At the ML-HSE06 hybrid DFT level, tetragonal InAu4Ge2Sb (I4/mmm) shows an estimated band gap of 0.0 eV.

At the ML-DD-r2SCANH with spin-orbit coupling level, Sr16SbP7O24N8 (Cm) shows an estimated band gap of 5.8 eV.

According to ML-DD-r2SCANH with spin-orbit coupling, monoclinic ordered In0.5Al0.5Se (C2/c) has an estimated band gap of 1.2 eV.

At the ML-HSE06 hybrid DFT level, cubic potassium thioantimonite (P2_13) shows an estimated band gap of 3.6 eV.

At the ML-HSE06+D3 level, trigonal Ca5GeS6 (P-3m1) shows an estimated band gap of 3.0 eV.

At the ML-HSE06 hybrid DFT level, hexagonal Ru2Hf3Gd5N3O12 (P6_3) shows an estimated band gap of 1.6 eV.

According to ML-HSE06 hybrid DFT, triclinic C16H15CdClN2O2S (P-1) has an estimated band gap of 3.4 eV.

According to ML-HSE06 hybrid DFT, orthorhombic ScAs2O6 (Ccce) has an estimated band gap of 0.0 eV.

At the ML-HSE06 hybrid DFT level, tetragonal VAuAg2S4 (I-42m) shows an estimated band gap of 1.3 eV.

At the ML-GW (G₀W₀@r2SCAN) level, BaNi2V2S8 (R-3) shows an estimated band gap of 1.3 eV.

According to ML-HSE06 hybrid DFT, orthorhombic PtCu2S4 (Imma) has an estimated band gap of 0.0 eV.

At the ML-HSE06 hybrid DFT level, Cu2RuO6 (P321) shows an estimated band gap of 0.1 eV.

According to ML-HSE06 hybrid DFT, rhombohedral SnSrTe2 (R-3m) has an estimated band gap of 1.7 eV.

At the ML-HSE06 hybrid DFT level, Mg4Ta3PO12 (P21/c) shows an estimated band gap of 1.9 eV.

According to ML-HSE06 hybrid DFT, monoclinic In3Se4S (Cm) has an estimated band gap of 0.0 eV.

According to ML-G0W0 with spin-orbit coupling, KNa11BiNb3O16 (Cm) has an estimated band gap of 4.6 eV.

According to ML-HSE06 hybrid DFT, monoclinic BeFrCsI4 (P2_1/m) has an estimated band gap of 4.8 eV.

At the ML-HSE06 hybrid DFT level, Mn2SeCl2 (P63) shows an estimated band gap of 3.4 eV.

At the ML-HSE06 hybrid DFT level, Pb12H17N3O7 (P-1) shows an estimated band gap of 2.4 eV.

At the ML-HSE06 hybrid DFT level, orthorhombic RbFeNH2F3 (P2_12_12_1) shows an estimated band gap of 4.2 eV.

According to ML-HSE06 hybrid DFT, tetragonal MoNdO4Cl (P4_2/mmc) (remark: 4f levels left out) has an estimated band gap of 4.1 eV.

At the ML-HSE06 hybrid DFT level, trigonal IrWAlO6 (P-31c) shows an estimated band gap of 2.0 eV.

At the ML-PBE0 level, monoclinic IrAg3La2Ba3F18 (Pm) shows an estimated band gap of 4.6 eV.

According to ML-HSE06 hybrid DFT, monoclinic Tl3PS3N6O10 (P2_1) has an estimated band gap of 4.4 eV.

At the ML-HSE06 hybrid DFT level, monoclinic cerium(III) phosphate shows an estimated band gap of 4.7 eV.

At the ML-HSE06 hybrid DFT level, triclinic ReHo4AgO10 (P-1) (remark: 4f levels left out) shows an estimated band gap of 1.9 eV.

At the ML-DD-r2SCANH with spin-orbit coupling level, cubic ThSbSn (F-43m) shows an estimated band gap of 0.4 eV.

According to ML-HSE06 hybrid DFT, Ca3B6O11F2 (P21) has an estimated band gap of 7.8 eV.

According to ML-HSE06 hybrid DFT, rhombohedral SrNb6Al4H42C18 (R-3) has an estimated band gap of 1.9 eV.

According to ML-G0W0 with spin-orbit coupling, orthorhombic HgSr2Te3 (Imm2) has an estimated band gap of 1.4 eV.

At the ML-HSE06 hybrid DFT level, orthorhombic Ag2BaGeF8 (I2_12_12_1) shows an estimated band gap of 3.9 eV.

According to ML-HSE06 hybrid DFT, Ac2MnCoO6 (P-1) has an estimated band gap of 2.3 eV.